# Predictions of a model fitted to DFT (not calculations)

According to ML-r2SCAN+rVV10, amorphous Zn45Sn31Ge19Ga5 oxide (remark: a learned potential made the glass) has a formation energy of -1.70 eV/atom. According to ML-r2SCAN+rVV10, amorphous B19C35H34Si12 at 1.457 g/cm³ (remark: a learned potential made the glass) has a formation energy of 0.09 eV/atom. According to ML-r2SCAN+rVV10, amorphous tantalum bismuth titanium zinc oxide (Bi/(Ta+Bi+Ti+Zn) = 0.28, Ti/(Ta+Bi+Ti+Zn) = 0.09, Zn/(Ta+Bi+Ti+Zn) = 0.08) (remark: a learned potential made the glass) has a formation energy of -2.61 eV/atom. At the ML-r2SCAN+rVV10 level, a-Hf–As–P–Se (30 at.% Hf, 18 at.% As, 8 at.% P and 44 at.% Se) (remark: a learned potential made the glass) shows a formation energy of -1.03 eV/atom. According to ML-r2SCAN+rVV10, amorphous Si45Ni42Ge13 oxide (remark: a learned potential made the glass) has a formation energy of -2.39 eV/atom. At the ML-r2SCAN level, a-Zr–B–N (79 at.% Zr, 13 at.% B and 8 at.% N) (remark: a learned potential made the glass) shows a formation energy of -0.30 eV/atom. According to ML-r2SCAN, Fe–W–B–P metallic glass (57 at.% Fe, 14 at.% W, 11 at.% B and 18 at.% P) (remark: a learned potential made the glass) has a formation energy of -0.03 eV/atom. At the ML-r2SCAN+rVV10 level, amorphous tin zinc barium indium oxide (Zn/(Sn+Zn+Ba+In) = 0.23, Ba/(Sn+Zn+Ba+In) = 0.22, In/(Sn+Zn+Ba+In) = 0.1) (remark: a learned potential made the glass) shows a formation energy of -1.96 eV/atom. According to ML-r2SCAN+rVV10, amorphous aluminum tin germanium oxide (Sn/(Al+Sn+Ge) = 0.19, Ge/(Al+Sn+Ge) = 0.16) (remark: a learned potential made the glass) has a formation energy of -2.61 eV/atom. According to ML-r2SCAN+rVV10, amorphous titanium tantalum silicon aluminum oxide (Ta/(Ti+Ta+Si+Al) = 0.32, Si/(Ti+Ta+Si+Al) = 0.17, Al/(Ti+Ta+Si+Al) = 0.15) (remark: a learned potential made the glass) has a formation energy of -3.11 eV/atom. According to ML-r2SCAN, a-Zr–Ge–P (13 at.% Zr, 70 at.% Ge and 17 at.% P) (remark: a learned potential made the glass) has a formation energy of 0.01 eV/atom. At the ML-r2SCAN+rVV10 level, amorphous silicon germanium oxide (Si0.74Ge0.26O2) (remark: a learned potential made the glass) shows a formation energy of -2.64 eV/atom. At the ML-r2SCAN+rVV10 level, amorphous aluminum hafnium boron phosphorus oxide (Hf/(Al+Hf+B+P) = 0.25, B/(Al+Hf+B+P) = 0.09, P/(Al+Hf+B+P) = 0.05) (remark: a learned potential made the glass) shows a formation energy of -3.26 eV/atom. At the ML-r2SCAN+rVV10 level, amorphous silicon titanium oxide (Si0.62Ti0.38O2) (remark: a learned potential made the glass) shows a formation energy of -3.06 eV/atom. At the ML-r2SCAN level, Hf–Cu–Sc metallic glass (49 at.% Hf, 34 at.% Cu and 17 at.% Sc) (remark: a learned potential made the glass) shows a formation energy of -0.02 eV/atom. According to ML-r2SCAN+rVV10, a-Si–O–H (71 at.% Si, 10 at.% O and 19 at.% H, ρ = 3.102 g/cm³) (remark: a learned potential made the glass) has a formation energy of -0.02 eV/atom. At the ML-r2SCAN+rVV10 level, amorphous Ge28Te23Sn16Se33 (remark: a learned potential made the glass) shows a formation energy of -0.14 eV/atom. At the ML-r2SCAN+rVV10 level, amorphous Fe58Ga32Al10 oxide (remark: a learned potential made the glass) shows a formation energy of -2.16 eV/atom. At the ML-r2SCAN+rVV10 level, amorphous Fe40Si32Ti28 oxide (remark: a learned potential made the glass) shows a formation energy of -2.77 eV/atom. At the ML-r2SCAN level, amorphous Si43Fe32B25 (remark: a learned potential made the glass) shows a formation energy of 0.08 eV/atom. According to ML-r2SCAN+rVV10, amorphous Ga7Te59S34 (remark: a learned potential made the glass) has a formation energy of -0.02 eV/atom. At the ML-r2SCAN+rVV10 level, amorphous lanthanum yttrium hafnium oxide (Y/(La+Y+Hf) = 0.36, Hf/(La+Y+Hf) = 0.15) (remark: a learned potential made the glass) shows a formation energy of -3.76 eV/atom. At the ML-r2SCAN+rVV10 level, amorphous niobium scandium barium oxide (Sc/(Nb+Sc+Ba) = 0.37, Ba/(Nb+Sc+Ba) = 0.09) (remark: a learned potential made the glass) shows a formation energy of -3.23 eV/atom. At the ML-r2SCAN level, amorphous Ti56Nb20Si17Zr7 (remark: a learned potential made the glass) shows a formation energy of -0.19 eV/atom.